crystal & space group & system & functional & IP [eV] \\
\hline
Ba4Pb3O10 & I4/mmm & (103) surface, from the bulk band edges & ML-HSE06 & 5.53 \\
BiMgO2F & P4mm & (110) surface, from the bulk band edges & ML-HSE06 & 6.62 \\
Mo₇SO₂₄ (211) surface & Pm3̄m, #221 & from the bulk band edges & ML-HSE06 & 8.93 \\
Na2LiAsSe4 & I-4 & (102) surface, from the bulk band edges & ML-HSE06 & 5.81 \\
ordered Hg₀.₅Zn₀.₅Se (100) surface & Pna2₁, #33 & from the bulk band edges & ML-HSE06 & 5.95 \\
BaBe2WN4 & P31c & (0001) surface, from the bulk band edges & ML-r2SCAN & 2.73 \\
CaV2N4 & P21/c & (010) surface, from the bulk band edges & ML-HSE06 & 5.95 \\
AlSi3N5 & P21/c & (11-1) surface, from the bulk band edges & ML-r2SCAN & 6.26 \\
AlSi₈As (010) surface & Pmn2₁, #31 & from the bulk band edges & ML-HSE06 & 4.92 \\
Bi₂O₂Se (130) surface & Pnnm, #58 & from the bulk band edges & ML-HSE06 & 5.18 \\
Sr₄NaSiS₄ (201) surface & P4̄2m, #111 & from the bulk band edges & ML-r2SCAN & 2.93 \\
Ag₂LiB₃F₁₂ (101) surface & P2₁/m, #11 & from the bulk band edges & ML-r2SCAN & 7.46 \\
Ba₂HgWO₆ (barium mercury tungsten oxide) & P2₁/c, #14 & (010) surface plane, from the bulk band edges & ML-HSE06 & 6.51 \\
GaHfBO5 & P21/c & (001) surface, from the bulk band edges & ML-HSE06 & 8.69 \\
CoCuO₅P (001) surface & Pnma, #62 & from the bulk band edges & ML-HSE06 & 7.50 \\
SrAmO₄ (strontium americium oxide) & Pbcm, #57 & (100) surface plane, from the bulk band edges & ML-HSE06 & 6.26 \\